ML estimates (not simulated directly)

crystal, symmetry, method, predicted energy gap [eV]
Mg7PtW16O56, "P1, No. 1", ML-HSE06, 2.69